Surrogate-model predictions

When TbMg(100) grown on HoHg(100) is calculated with ML-estimated r2SCAN+rVV10, the work of separation is 2.93 J/m².